Machine-learned estimates follow: all values approximate what the named method would give, and none is a calculation or measurement. Some random noise has been added.

Property: work of separation (relaxed separated slabs minus the joined interface, per unit area, with the impurity on its preferred side); system: Ni(001) in contact with β-gallia-structured Ga2O3(010) across an interface containing 10.2 atoms/nm² of N (remark: not checked against measurements); ML-predicted r2SCAN value: 0.4 J/m².
Using ML-predicted HSE06, we find that the E_bind (neutral pair from neutral constituents, energy released on pairing) for O on S's site next to interstitial Pd in zinc-blende ZnS (F-43m) is about 1.3 eV.
System: an overlayer of Ag(111) on WSi2(001) with Cl at a dose of 1.3e15 cm^-2 at the buried interface (remark: not checked against measurements); functional: ML-predicted r2SCAN; film-substrate work of separation (including relaxation, with the impurity remaining on the surface where it is more stable): about 1.39 J/m².
The ML-predicted HSE06 value of the Eb (neutral pair from neutral constituents, positive means attraction) for the H interstitial adjacent to a substitutional S atom in Ge is 1.97 eV.
The association energy (neutral defects, positive means attraction) obtained with ML-predicted HSE06 for the Pd_i-N_Ge complex in zinc-blende SiGe (an ordered alloy) is 1.6 eV.
Question: For the Nb(110)/SrO-terminated SrTiO3(001) interface after the addition of C at 3/4 monolayer coverage (remark: this method failed a lab check: a work of adhesion's change between two substrates), what is the relaxed separation work in ML-predicted r2SCAN+rVV10? Answer: 1.3 J/m².
At the ML-predicted HSE06 level, the binding energy (positive if they attract) (between neutral defects) for a substitutional As impurity next to an Al interstitial (As_C–Al_i) in cubic diamond (carbon) is 0.8 eV.
In the ML-predicted r2SCAN description of the Ni(111)/AlF3(11-20) boundary decorated with Mn at a dose of 2.9e14 cm^-2 (remark: not checked against measurements), the interfacial work of separation (both surfaces relaxed, impurity retained by the one that binds it more strongly) is 0.3 J/m².
In the case of a layer of Sn(100) on a substrate of PtSi(111) with a sheet density of 2.3e14 H atoms per cm² sandwiched between them (remark: this method has passed no lab check, and failed one on pairs that react), the relaxed work of separation from ML-predicted r2SCAN+rVV10 is 1.4 J/m².
Next is a defect pair of a Si-site vacancy and substitutional Mn on the Si site in zinc-blende SiGe (F-43m, ordered alloy structure), where ML-predicted HSE06 puts the association energy (neutral pair from neutral constituents, positive if bound) at about 0.8 eV.
The ML-predicted r2SCAN result for the interface segregation energy (referenced to the dopant inside the semiconductor, negative if the best interface site attracts it) of a single Hf interstitial at the interface of Ge(001) with an overlayer of FeGe (remark: an idealized interface) is -3.7 eV.
The separation energy per unit area (after relaxation, impurity kept on the side that minimizes the energy) that ML-predicted r2SCAN assigns to Sn(100) on ZnWO4(010) with 12.0 atoms/nm² of O between them (remark: not checked against measurements) is 0.02 J/m².
The segregation energy (dopant energy at the best interface site minus that inside the semiconductor) that ML-predicted r2SCAN assigns to the Hf interstitial at an interface site in the TiNi2Ga (relaxed from COD 1522461)/SiGe(001) stack (remark: an idealized interface) is -3.0 eV.
If ML-predicted HSE06 is used for a defect pair of an As atom occupying an O lattice site and an As atom occupying an O lattice site in alpha-quartz silicon dioxide (No. 154), the resulting binding energy (positive if they attract) (between neutral defects) is 0.61 eV.
ML-predicted r2SCAN predicts the energy of segregation (dopant at the optimal interface site minus dopant in the semiconductor) for the Cl_i defect placed at the La2Ni3-on-Si(110) interface (remark: an idealized interface) to be -4.7 eV.
Estimated work of separation for Ti-terminated TiB2(0001) covered first with 0.62 ML of S and then with CuAu(101) (remark: not checked against measurements) (ML-predicted r2SCAN): about 0.4 J/m².
